Machine-learning estimates, not calculations

crystal  symmetry  case  theory  result
wurtzite AlN  P63mc  complex of interstitial Ni and an interstitial Co atom at nearest-neighbour separation  estimated HSE06  binding energy with the Fermi level at the valence band's top -1.83 eV
α-quartz SiO2  -  Li_Si-H_i complex  ML-predicted HSE06  binding energy (positive if they attract) (Li_Si(-3) + H_i(+1) → Li_Si–H_i(-2)) 4.4 eV
rutile TiO2  -  Nb on the Ti sublattice and the As_O substitutional defect side by side  estimated HSE06  binding energy of the pair in charge state +8 -0.1 eV
Hf0.5Zr0.5O2 in hafnia's polar orthorhombic form, with Hf and Zr in alternate (001) planes  -  La_Zr substitution paired with a Sc_Hf substitution  ML-HSE06  energy gain upon La_Zr(+1) + Sc_Hf(0) → La_Zr–Sc_Hf(+1) 1.1 eV
rutile GeO2  P42/mnm  C interstitial and a single F atom replacing O on neighbouring sites  surrogate HSE06  pair binding energy (F_O(+1) + C_i(0) → F_O–C_i(+1)) 0.67 eV
silicon  -  Mn interstitial immediately neighbouring Zn occupying one Si site  ML-HSE06  pair binding energy (Zn_Si(-1) + Mn_i(+2) → Zn_Si–Mn_i(+1)) 2.03 eV
α-Al2O3  -  P_O-Y_Al complex  ML-estimated HSE06  binding energy (positive if they attract) (Fermi level at mid-gap) 0.09 eV
InGaZnO4  P2/m  Sc_Zn-W_In complex, an ordered alloy  estimated HSE06  equilibrium binding energy at mid-gap -0.69 eV
monoclinic Ga2O3  -  Zr_Ga-Co_i pair  surrogate HSE06  pair binding energy at total charge +3 -0.91 eV
orthorhombic Si2N2O  -  nearest-neighbor pair of W substituting for Si and an As atom occupying a Si site  surrogate HSE06  charge-neutral pair binding energy 0.92 eV
rutile SnO2  P42/mnm  1NN complex of Al on the Sn sublattice with a single P atom replacing Sn  estimated HSE06  energy gain upon Al_Sn(-1) + P_Sn(+1) → Al_Sn–P_Sn(0) 0.55 eV
β-Si3N4  -  extra, interstitial nitrogen atom beside a manganese atom at an interstitial site  surrogate HSE06  fixed-charge binding energy (q = +1) 2.64 eV
hexagonal La2O3  P-3m1  1NN complex of one Mg atom in place of a host La atom with the Lu_La substitutional defect  estimated HSE06  stabilization energy of the pair in Lu_La(0) + Mg_La(-1) → Lu_La–Mg_La(-1) 0.13 eV
HfO2  Pca21  one F atom in an interstitial position adjacent to Sn at a site normally held by Hf  surrogate HSE06  binding energy (positive if they attract) (Fermi level at mid-gap) 0.15 eV
rock-salt MgO  -  B_Mg-K_i complex  ML-predicted HSE06  complex binding energy with E_F at mid-gap 0.26 eV
4H-SiC  -  Ta_Si substitutional defect and an interstitial N atom on neighbouring sites  surrogate HSE06  pair binding energy at total charge 0 1.89 eV
wurtzite zinc monoxide  -  complex of vanadium at an interstitial site and Li at an interstitial site  ML-estimated hybrid DFT (HSE06)  binding energy (positive if they attract) (Li_i(+1) + vanadium_i(+2) → Li_i–vanadium_i(+3)) -0.79 eV
alpha-GaN  -  Na_i interstitial beside Sc replacing a Ga atom  ML-HSE06  charge-conserving binding energy for Sc_Ga(0) + Na_i(+1) → Sc_Ga–Na_i(+1) 0.11 eV
zinc-blende SiGe  F-43m  Ag_Ge-Mg_Ge complex, an ordered alloy  surrogate HSE06  binding energy (positive if they attract) (Ag_Ge(0) + Mg_Ge(0) → Ag_Ge–Mg_Ge(0)) 0.89 eV
zinc-blende ZnS  -  Cl substituting for S and the P_S substitutional defect side by side  ML-predicted HSE06  binding energy (positive if they attract) (Cl_S(+1) + P_S(-1) → Cl_S–P_S(0)) 0.5 eV
zinc-blende GaSb  -  Mg on Ga's site next to Zn on Ga's site  ML-HSE06  binding energy (positive if they attract) (Mg_Ga(-1) + Zn_Ga(-1) → Mg_Ga–Zn_Ga(-2)) -0.25 eV
zinc-blende InP  -  Sn substituting for In with Re at a site normally held by In as its nearest neighbour  ML-predicted HSE06  binding energy (attraction positive) for Re_In(0) + Sn_In(+1) → Re_In–Sn_In(+1) 0.01 eV
zircon-type HfSiO4  -  Sc at a Si site paired with interstitial H  ML-predicted HSE06  binding energy (positive if they attract) (Sc_Si(0) + H_i(+1) → Sc_Si–H_i(+1)) 0.55 eV
In0.5Ga0.5As, with In and Ga in alternate (001) planes (the real alloy is mostly random)  -  Te-on-As substitution paired with substitutional B on the In site at nearest-neighbour distance  ML-predicted HSE06  stabilization energy of the pair in B_In(0) + Te_As(+1) → B_In–Te_As(+1) 0.1 eV